Estimates from a network trained on simulations for known or invented materials (not simulated directly)

[ML-r²SCAN+rVV10] tetragonal Tl4PoCl2 [I-42d]: CBM effective mass = 0.32 m_e
[ML-DFT (r2SCAN)] monoclinic CeBeCrN3 [P2_1/m]: CBM effective mass = 2.72 m_e
[ML-DFT (r2SCAN)] rhombohedral Si3Mo(PO4)6 [R3]: CBM effective mass = 13.6 m_e
[ML-r²SCAN+rVV10] triclinic Tl2TiBrI5 [P-1]: CBM effective mass = 2.57 m_e
[ML-DFT (r2SCAN)] monoclinic BaNbO(IO3)5 [Cc]: CBM effective mass = 3.3 m_e
[ML-DFT (r2SCAN)] orthorhombic Al4In4PtO8 [Pmmn]: CBM effective mass = 0.33 m_e
[ML-DFT (r2SCAN)] triclinic ZrAgAsBr2F6 [P-1]: CBM effective mass = 2.8 m_e
[ML-DFT (r2SCAN)] monoclinic Fr2K3AmCuO13 [Cc]: CBM effective mass = 15.9 m_e
[ML-DFT (r2SCAN)] orthorhombic Na2GdSb3O6F2 [Pmmn]: CBM effective mass = 0.65 m_e
[ML-DFT (r2SCAN)] monoclinic Ca6AlGaP6 [P2_1/c]: CBM effective mass = 0.70 m_e
[ML-DFT (r2SCAN)] monoclinic YScPd2Bi2 [Pm]: CBM effective mass = 0.63 m_e
[ML-r²SCAN+rVV10] monoclinic LaBiS3 [P2_1/m]: CBM effective mass = 0.62 m_e
[ML-DFT (r2SCAN)] tetragonal Cs3GeF7 [P4/mbm]: CBM effective mass = 0.57 m_e
[ML-r²SCAN+rVV10] triclinic C4H4Zr2N20 [P-1]: CBM effective mass = 4.3 m_e
[ML-DFT (r2SCAN)] Zn4Se3S [I-42m]: CBM effective mass = 0.150 m_e
[ML-r²SCAN+rVV10] rhombohedral NaGeTeAs2 [R-3]: CBM effective mass = 0.40 m_e